Estimated by a model fitted to DFT

{"formula": "MgO", "sg": "Fm-3m", "case": "Zn occupying one Mg site adjacent to the Al-on-Mg substitution", "xc": "ML-predicted HSE06", "association energy for Al_Mg(+1) + Zn_Mg(+1) → Al_Mg–Zn_Mg(+2) [eV]": -0.28}
{"formula": "Hf0.5Zr0.5O2 in hafnia's polar orthorhombic form, with Hf and Zr in alternate (001) planes", "case": "Sc_Zr substitution beside a Cd_Hf substitution", "xc": "estimated HSE06", "fixed-charge binding energy for Cd_Hf(-2) + Sc_Zr(-1) → Cd_Hf–Sc_Zr(-3) [eV]": -0.22}
{"formula": "alpha-quartz GeO2", "sg": "P3121", "case": "Cu_Ge-Se_O complex", "xc": "surrogate HSE06", "binding energy for all-neutral constituents [eV]": 3.48}
{"formula": "zinc-blende ZnS", "case": "Na_Zn substitutional defect adjacent to Cl at a site normally held by S", "xc": "ML-HSE06", "neutral binding energy [eV]": 4.24}
{"formula": "bulk hexagonal BN", "case": "copper interstitial paired with a hydrogen atom at an interstitial site", "xc": "ML-HSE06", "binding energy (positive if they attract) (Fermi level at the conduction band's bottom) [eV]": -0.13}
{"formula": "cubic CaF2", "case": "substitutional O on the F sublattice beside substitutional I on the F sublattice", "xc": "surrogate HSE06", "complex binding energy for total charge +2 [eV]": 1.82}
{"formula": "α-GaN", "case": "Cu interstitial paired with a H atom at an interstitial site", "xc": "ML-predicted HSE06", "binding energy (positive if they attract) (between neutral defects) [eV]": 2.01}
{"formula": "α-quartz SiO2", "case": "Hf on Si's site next to P on O's site", "xc": "ML-HSE06", "binding energy for Hf_Si(0) + P_O(+3) + 2 h⁺ → Hf_Si–P_O(+5) [eV]": 3.23}
{"formula": "monoclinic HfO2", "sg": "P21/c", "case": "B on Hf's site next to interstitial C", "xc": "ML-predicted HSE06", "binding energy (attraction positive) for B_Hf(-1) + C_i(+1) → B_Hf–C_i(0) [eV]": 2.99}
{"formula": "In0.5Ga0.5As, with In and Ga in alternate (001) planes (the real alloy is mostly random)", "case": "La at a site normally held by Ga and Nb occupying one In site side by side", "xc": "ML-estimated HSE06", "binding energy of the complex formed via La_Ga(0) + Nb_In(0) → La_Ga–Nb_In(0) [eV]": 0.14}
{"formula": "silicon", "case": "interstitial Na atom and P occupying one Si site side by side", "xc": "ML-estimated HSE06", "complex binding energy for total charge 0 [eV]": 0.07}
{"formula": "rutile SnO2", "sg": "P42/mnm", "case": "complex of F at an O site and substitutional Te on the O sublattice", "xc": "ML-estimated HSE06", "equilibrium binding energy at the conduction band's bottom [eV]": 0.41}
{"formula": "wurtzite AlN", "case": "Sn substituting for Al next to Zn at an Al site", "xc": "ML-HSE06", "binding energy at E_F = mid-gap [eV]": 0.59}
{"formula": "beta-Si3N4", "sg": "P63/m", "case": "complex of B on the Si sublattice and the C_i defect at nearest-neighbour separation", "xc": "ML-estimated HSE06", "neutral-state association energy [eV]": 3.76}
{"formula": "wurtzite ZnO", "case": "Cl on O's site next to Ti on Zn's site", "xc": "estimated HSE06", "binding energy at E_F = mid-gap [eV]": -1.26}
{"formula": "bixbyite In2O3", "case": "one Mo atom in place of a host In atom immediately neighbouring one Al atom in place of a host In atom", "xc": "ML-HSE06", "binding energy (positive if they attract) (Al_In(0) + Mo_In(+3) → Al_In–Mo_In(+3)) [eV]": 0.2}
{"formula": "monoclinic ZrO2", "case": "Zr vacancy beside an Al_Zr substitution", "xc": "estimated HSE06", "binding energy (positive if they attract) (Al_Zr(-1) + v_Zr(0) → Al_Zr–v_Zr(-1)) [eV]": 0.79}
{"formula": "zinc-blende ZnSe", "case": "Y on Zn's site next to interstitial K", "xc": "ML-HSE06", "binding energy evaluated at the conduction band's bottom [eV]": -0.16}
{"formula": "α-Al2O3", "case": "vacancy of O next to interstitial Cu", "xc": "surrogate HSE06", "binding energy (attraction positive) for v_O(0) + Cu_i(0) → v_O–Cu_i(0) [eV]": 2.91}
{"formula": "monoclinic Ga2O3", "case": "nearest-neighbor pair of Nb on the Ga site and a N atom occupying an O site", "xc": "ML-HSE06", "binding energy of the 0 complex [eV]": 0.65}
{"formula": "cubic diamond (carbon)", "case": "vanadium in an interstitial position adjacent to a substitutional Mg atom", "xc": "ML-hybrid DFT (HSE06)", "E_bind (energy released on pairing) for (Mg_{C}–vanadium_{i})^{0} formed from Mg_{C}^{1-} + vanadium_{i}^{1+} [eV]": 4.92}
{"formula": "rhombohedral LaAlO3", "case": "complex of Ga in place of one La atom and a Fe interstitial", "xc": "ML-estimated HSE06", "defect-pair binding energy for Ga_La(0) + Fe_i(0) → Ga_La–Fe_i(0) [eV]": 1.19}
{"formula": "fluorite CeO2", "case": "Ta_Ce-Y_Ce complex", "xc": "surrogate HSE06", "fixed-charge binding energy (q = +1) [eV]": 0.46}
{"formula": "hexagonal La2O3", "sg": "P-3m1", "case": "Zr on La's site next to interstitial K", "xc": "estimated HSE06", "binding energy (positive if they attract) (between neutral defects) [eV]": 0.92}
{"formula": "germanium", "case": "nearest-neighbor pair of a nickel atom at an interstitial site and an extra, interstitial lithium atom", "xc": "ML-estimated HSE06", "binding energy evaluated at mid-gap [eV]": 0.11}
{"formula": "2H-WS2", "sg": "P63/mmc", "case": "first-neighbour pair formed by one Li atom in place of a host W atom and Zr on the W sublattice", "xc": "ML-estimated HSE06", "binding energy of the complex formed via Li_W(-1) + Zr_W(-2) → Li_W–Zr_W(-3) [eV]": -0.15}
{"formula": "cubic GaP", "case": "substitutional Se on the P site in the first coordination shell of substitutional Te on the P site", "xc": "ML-estimated HSE06", "pair binding energy for a Fermi level at the conduction band's bottom [eV]": -0.37}
{"formula": "ZB GaAs", "case": "C at a site normally held by As adjacent to the Al-on-Ga substitution", "xc": "surrogate HSE06", "pair binding energy (Al_Ga(0) + C_As(-1) → Al_Ga–C_As(-1)) [eV]": 0.07}
{"formula": "HfSiO4", "sg": "I41/amd", "case": "extra O atom between lattice sites immediately neighbouring Cu substituting for Si", "xc": "ML-predicted HSE06", "energy released by the reaction Cu_Si(-1) + O_i(0) → Cu_Si–O_i(-1) [eV]": 1.14}
{"formula": "C-type Sc2O3", "case": "1NN complex of the Li_i defect with an extra Be atom between lattice sites", "xc": "ML-HSE06", "binding energy with pair and constituents neutral [eV]": 0.51}
{"formula": "SiGe, ordered as zinc blende (the real alloy is random)", "case": "complex of C substituting for Si and a Na atom at an interstitial site", "xc": "ML-predicted HSE06", "binding energy when E_F lies at the valence band's top [eV]": -0.07}
{"formula": "zinc-blende InP", "case": "Ge-on-In substitution and Cu substituting for In side by side", "xc": "surrogate HSE06", "binding energy of the +1 complex [eV]": 0.15}